Every entry in this file is a machine-learned estimate of what the listed functional would return, not a calculated or measured result. Some random noise has been added.

Turning to one Ti atom adsorbed on the sheet next to one Au atom adsorbed on the sheet in MoS$_{2}$ monolayer, the ML-predicted HSE06 hybrid DFT pair dissociation energy (energy needed to split the neutral pair into isolated neutral defects) amounts to 3.1 eV.
The pairing energy (neutral defects, > 0 is attractive) that ML-predicted HSE06 hybrid DFT assigns to the V_Y-Ruᵢ associate in cubic Y₂O₃ is 8.90 eV.
Property: association energy (neutral defects, > 0 is attractive); system: a pair made of a substitutional Cu impurity at the Mo site and a W interstitial defect in molybdenite (MoS<sub>2</sub>) (P6<sub>3</sub>/mmc, #194); ML-predicted HSE06 hybrid DFT value: about 5.86 eV.
System: interstitial Na next to interstitial Pd in zinc-blende ZnSe (F-43m); functional: ML-predicted HSE06 hybrid DFT; association energy (neutral defects, energy released on pairing): about 1.5 eV.
The ML-predicted HSE06 hybrid DFT data give the binding energy (positive if they attract) (between neutral defects) for the Pt_i–C_O center in tetragonal germanium dioxide as 4.59 eV.
Estimated binding energy (positive if they attract) (between neutral defects) for Sb on As's site next to Se on As's site in zinc-blende GaAs (F-43m) (ML-predicted HSE06 hybrid DFT): 0.2 eV.
